Estimates, from a fitted model

For each compound: ML-estimated elastic constant C44 [gigapascals]; ML-estimated bulk modulus [GPa]; ML-estimated thermal conductivity [W/(cm K)]
Mg$_{0.6}$Cd$_{0.4}$Se, 15, 51, 0.0268